Estimates for ideal, clean interfaces

compound	theory	remark	work of separation W_sep [J m-2]
LaH₂(111) [Fm3̄m] grown on YGe(010) [Cmcm]	estimated r2SCAN+rVV10	-	1.63
Cr₃C₂(001) [Pnma] grown on YSi₂(001) [I4₁/amd]	estimated r2SCAN+rVV10	-	4.05
Fm-3m MgO(100) on Pmmm KAuO2(011)	estimated r2SCAN+rVV10	-	0.76
Ta₂C(0001) [P3̄m1] grown on FeNi₃(111) [Pm3̄m]	estimated r2SCAN+rVV10	-	5.18
Ni(110) [Fm3̄m] grown on BaTiO₃(110) [P4mm]	estimated r2SCAN+rVV10	this method failed a lab check: work of separation	1.41
P-6m2 NbN(10-10) on Cmcm CrB(111)	estimated r2SCAN+rVV10	-	2.55
Ti₂N(110) [P4₂/mnm] grown on Ta₂C(101̄0) [P3̄m1]	estimated r2SCAN+rVV10	-	5.16
TbMg(110) [Pm3̄m] grown on Gd₃NbO₇(100) [Cmcm]	estimated r2SCAN+rVV10	this method failed a lab check: work of separation	1.7
P4/nmm TaMoN(001) on I-42d AgGaTe2(110)	estimated r2SCAN+rVV10	this method failed a lab check: work of separation	0.97
Cmcm YSi(010) on R-3m Sb(0001)	estimated r2SCAN+rVV10	-	1.21
NbN(101̄2) [P6̄m2] grown on Cu₂ZnSiTe₄(110) [I4̄2m]	estimated r2SCAN+rVV10	this method failed a lab check: work of separation	2.67
Na(110) on Mo2N(101) (anti-anatase structure)	estimated r2SCAN+rVV10	this method has passed no lab check, and failed one on pairs that react	1.48